Estimates, from a fitted model

# ML-estimated nanoindentation hardness [gigapascals]; ML-estimated volume per atom [Å³]
Sm2Au15.08Co1.92 2.5, 17.7
Sn3Zr 1.9, 23
Pt0.47Rh0.53 0.8, 14.4
IrSe 4.4, 16.8
MgP2H14.4Cl1.6O10 (space group #142) 1.0, 10.4
Ge4Mg2Nd 3.8, 21
BaGa2GeO6 9, 13.5
Co3PTb 7.3, 13.7